Neural-network predictions (not calculations):

[ML-r2SCAN meta-GGA] Ag3 Hf1 (I4/mmm, #139): plasma frequency = 4.50 eV
[ML-r2SCAN meta-GGA] Pd4 Rh1 V5 (P4/mmm, #123): plasma frequency = 3.72 eV
[ML-r2SCAN+U] Fe3 O15 Rh1 Sb2 Sr3 (Cm, #8): plasma frequency = 0.56 eV
[ML-r2SCAN+rVV10] La2 Se1 Zn1 (R-3m, #166): plasma frequency = 2.68 eV
[ML-r2SCAN meta-GGA] B5 Ir2 Pt1 W2 (Imm2, #44): plasma frequency = 3.72 eV
[ML-r2SCAN meta-GGA] Cu1 Sc2 Zn3 (Pmm2, #25): plasma frequency = 4.77 eV
[ML-r2SCAN meta-GGA] SrMg3Ga2 (Immm): plasma frequency = 3.54 eV
[ML-r2SCAN meta-GGA] Ca1 Cu3 P2 Pd1 Pt2 Sc1 (P2/m, #10): plasma frequency = 3.87 eV
[ML-r2SCAN meta-GGA] Ga3 Hf2 Sc1 (P4mm, #99): plasma frequency = 4.00 eV
[ML-r2SCAN meta-GGA] Pt1 Rh3 Sn4 Sr2 (P-4m2, #115): plasma frequency = 4.01 eV
[ML-r2SCAN meta-GGA] Hf4 In1 La1 (Pmmm, #47): plasma frequency = 3.19 eV
[ML-r2SCAN meta-GGA] CaYMgPd2 (Pmmm): plasma frequency = 4.33 eV
[ML-r2SCAN+rVV10] Mn2 Ru1 Te6 (P-31m, #162): plasma frequency = 2.72 eV
[ML-r2SCAN+rVV10] Sc1 Te1 (P-6m2, #187): plasma frequency = 2.28 eV
[ML-r2SCAN meta-GGA] Cu1 Sc1 Y1 (Pnma, #62): plasma frequency = 2.04 eV
[ML-r2SCAN meta-GGA] Bi6 Fe1 (Cmcm, #63): plasma frequency = 3.32 eV
[ML-r2SCAN meta-GGA] Au8 Ca7 In21 Zn31 (Cmmm, #65): plasma frequency = 3.67 eV
[ML-r2SCAN meta-GGA] CaNi6Cu6 (Immm): plasma frequency = 4.04 eV
[ML-r2SCAN meta-GGA] B1 Pt7 Ti3 W1 (P3m1, #156): plasma frequency = 2.87 eV
[ML-r2SCAN meta-GGA] C1 Nd2 Sn1 Y1 (P4/mmm, #123): plasma frequency = 3.33 eV
[ML-r2SCAN meta-GGA] La5 O12 Sn2 (C2/m, #12): plasma frequency = 0.62 eV
[ML-r2SCAN meta-GGA] Co1 Rh2 Zn1 (Fd-3m, #227): plasma frequency = 5.37 eV
[ML-r2SCAN meta-GGA] MnRh4Sn3 (Pmmm): plasma frequency = 3.68 eV
[ML-r2SCAN meta-GGA] Fe4 O1 Sb12 (Im-3, #204): plasma frequency = 1.25 eV